# Predictions of a model fitted to DFT (not simulated directly)

ML-r2SCAN run on lutetium zirconium beryllium boride LuZr2Be2B4 in C2, #5 finished: unscreened intraband plasma energy = 4.11 eV